Estimates, from a fitted model

Subject: H2Se ML-estimated refractive index n
Hi, the value is 1.92. Subject: GaBiSCl4 ML-estimated refractive index n
Hi, the value is 2.07.